Machine-learning estimates, not calculations

At the ML-estimated r2SCAN+rVV10 level, a cubic HoHg(110)/rhombohedral boron suboxide (01-12) junction (remark: this method failed a lab check: work of separation) shows an ideal work of separation of 3.06 J/m^2.
At the ML-estimated r2SCAN+rVV10 level, a tetragonal AlGaAs2(100) [zincblende (110)]/orthorhombic calcium stannate (001) junction shows an ideal work of separation of 1.99 J/m^2.
At the ML-estimated r2SCAN+rVV10 level, an orthorhombic chromium monoboride (021)/hexagonal YCu5(0001) junction shows an ideal work of separation of 5.05 J/m^2.
At the ML-estimated r2SCAN+rVV10 level, a tetragonal CaZnF4(001)/orthorhombic calcium metaniobate (010) junction shows an ideal work of separation of 1.27 J/m^2.
At the ML-estimated r2SCAN+rVV10 level, a hexagonal carbon(0001)/hexagonal zinc sulfide (0001)A junction (remark: this method failed a lab check: work of separation) shows an ideal work of separation of 0.19 J/m^2.
At the ML-estimated r2SCAN+rVV10 level, a cubic V3Sn(100)/rhombohedral barium hexafluoronickelate(IV) (10-10) junction (remark: this method failed a lab check: work of separation) shows an ideal work of separation of 3.2 J/m^2.
According to ML-estimated r2SCAN+rVV10, the cerium(111)–titanium dioxide (101) (anatase type) interface (remark: this method failed a lab check: a work of adhesion's change between two substrates) has an ideal work of separation of 2.23 J/m^2.
According to ML-estimated r2SCAN+rVV10, a hexagonal molybdenum phosphide (10-11)/trigonal Ti3O(10-11) junction has an ideal work of separation of 4.16 J/m^2.
According to ML-estimated r2SCAN+rVV10, Fm-3m LaBi(100) on P-62m Pt2Ge(10-11) has an ideal work of separation of 2.12 J/m^2.
According to ML-estimated r2SCAN+rVV10, a hexagonal hafnium(10-11)/cubic cobalt(111) junction has an ideal work of separation of 4.37 J/m^2.
According to ML-estimated r2SCAN+rVV10, Pm-3m TmAu(110) on P4mm BaTiO3(100) (remark: this method failed a lab check: work of separation) has an ideal work of separation of 2.55 J/m^2.
At the ML-estimated r2SCAN+rVV10 level, a cubic strontium titanate (110)/cubic germanium(100) junction shows an ideal work of separation of 0.98 J/m^2.
At the ML-estimated r2SCAN+rVV10 level, a rhombohedral molybdenum disulfide (0001)/cubic rubidium germanium iodide (100) junction shows an ideal work of separation of 0.19 J/m^2.
According to ML-estimated r2SCAN+rVV10, the rhodium(111)–titanium dioxide (001) (brookite type) interface (remark: this method failed a lab check: a work of adhesion's change between two substrates) has an ideal work of separation of 1.45 J/m^2.
At the ML-estimated r2SCAN+rVV10 level, a tetragonal lanthanum oxyfluoride (100)/orthorhombic yttrium scandate (001) junction shows an ideal work of separation of 1.54 J/m^2.
At the ML-estimated r2SCAN+rVV10 level, F-43m BN(100) on Fm-3m NaF(100) shows an ideal work of separation of 0.7 J/m^2.
At the ML-estimated r2SCAN+rVV10 level, a cubic LaRh2(100)/tetragonal barium tungstate (001) junction (remark: this method failed a lab check: work of separation) shows an ideal work of separation of 1.01 J/m^2.
At the ML-estimated r2SCAN+rVV10 level, the chromium(110)–X1 oxyorthosilicate-type lanthanum oxyorthosilicate (100) interface (remark: this method failed a lab check: a work of adhesion's change between two substrates) shows an ideal work of separation of 1.41 J/m^2.
According to ML-estimated r2SCAN+rVV10, a cubic ThRh3(100)/orthorhombic Ru5Si3(100) junction has an ideal work of separation of 4.88 J/m^2.
According to ML-estimated r2SCAN+rVV10, a cubic potassium chloride (110)/rhombohedral RbSmO2(10-14) junction has an ideal work of separation of 0.38 J/m^2.
At the ML-estimated r2SCAN+rVV10 level, a hexagonal zinc(10-10)/cubic beryllium sulfide (110) junction (remark: this method failed a lab check: work of separation) shows an ideal work of separation of 0.36 J/m^2.
At the ML-estimated r2SCAN+rVV10 level, Pb(111) on LaGaO3(100) (orthorhombic perovskite structure) (remark: this method failed a lab check: a work of adhesion's change between two substrates) shows an ideal work of separation of 0.59 J/m^2.
According to ML-estimated r2SCAN+rVV10, a rhombohedral zirconium dichloride (0001)/cubic calcium fluoride (111) junction has an ideal work of separation of 0.23 J/m^2.
At the ML-estimated r2SCAN+rVV10 level, Cmcm ZrGe2(010) on F-43m ZnS(100) (remark: this method failed a lab check: work of separation) shows an ideal work of separation of 1.8 J/m^2.
According to ML-estimated r2SCAN+rVV10, a cubic YIr2(111)/hexagonal tantalum disulfide (0001) junction has an ideal work of separation of 2.51 J/m^2.
At the ML-estimated r2SCAN+rVV10 level, the platinum(001)–rock salt-type titanium nitride (001) interface (remark: this method has passed no lab check, and failed one on pairs that react) shows an ideal work of separation of 3.08 J/m^2.
According to ML-estimated r2SCAN+rVV10, an orthorhombic Na2PtO2(010)/cubic Na3OCl(100) junction has an ideal work of separation of 0.96 J/m^2.
At the ML-estimated r2SCAN+rVV10 level, a cubic copper(100)/cubic Sc3InN(100) junction shows an ideal work of separation of 2.66 J/m^2.
At the ML-estimated r2SCAN+rVV10 level, an orthorhombic SrSn(010)/hexagonal AuSn(0001) junction shows an ideal work of separation of 1.88 J/m^2.
According to ML-estimated r2SCAN+rVV10, I4/mmm SrO2(001) on F-43m ZnS(110) has an ideal work of separation of 0.33 J/m^2.
At the ML-estimated r2SCAN+rVV10 level, an orthorhombic thallium iodide (001)/monoclinic CuNbO3(110) junction shows an ideal work of separation of 0.58 J/m^2.
At the ML-estimated r2SCAN+rVV10 level, a cubic YbPd(111)/tetragonal platinum manganese (101) junction shows an ideal work of separation of 2.79 J/m^2.